# Surrogate-model predictions for real and hypothetical materials (not simulated directly)

ML-r2SCAN and r2SCAN+rVV10 predicts that ZrP2Se7 (Fddd) has a static k value of 9.4.

ML-r2SCAN+rVV10 with HSE06 band edges gives Fm-3m YH2(111) on Fm-3m K2O(111) (remark: this method failed a lab check) a Schottky barrier height for electrons of 2.23 eV.

ML-DFT-r2SCAN gives amorphous Si39Y35Al26 oxynitride with 18% N (remark: a learned potential made the glass) an εs of 11.0.

ML-DFT-r2SCAN gives monoclinic Co6 Cr3 Mg2 Rh12 V1 (Cm, No. 8) a heat of formation of -0.14 eV atom⁻¹.

ML-DFT-r2SCAN predicts that rhombohedral Ga3 Ru4 W1 (R-3m, No. 166) has a heat of formation of -0.34 eV atom⁻¹.

ML-DFT-r2SCAN gives the (130) surface of orthorhombic Ga1 S2 Sc3 (Immm, No. 71) an E_vac − EF of 3.63 eV.

ML-r2SCAN+rVV10 gives orthorhombic As1 P1 Rb2 S1 (Fmmm, No. 69) a mean κ_lat at 300 K with no phonon–isotope scattering (r2SCAN phonon BTE) of 0.64 W/mK.

ML-DFT-r2SCAN predicts that monoclinic Ge26 Mo1 N36 Y2 (C2/m, No. 12) has an electron effective mass of 1.35 m₀.

ML-r2SCAN with HSE06 band edges gives a S-on-Se substitution (SSe) in tetragonal Be1 Hg1 Se2 (I-42d, No. 122) (at the allowed chemical potentials that minimize its formation energy) (remark: further charges may be stable) a defect formation energy with EF halfway between the VBM and CBM of 0.19 eV.

ML-DFT-r2SCAN predicts that a neutral missing Ir atom (VIr) in cubic Ba1 Ir1 P1 (P2₁3, No. 198) (Ir-rich limit) has a defect formation enthalpy ΔHf of 1.74 eV.

ML-r2SCAN+rVV10 with HSE06 band edges gives interstitial Mg in MgAs2O4 (P21/c) (in the growth that favours it most) (remark: further charges may be stable) a defect formation energy with EF halfway between the VBM and CBM of 3.81 eV.

ML-DFT-r2SCAN predicts that the (010) surface of triclinic Cd3 Cs2 K2 O5 (P-1, No. 2) has an ionization energy of 2.76 eV.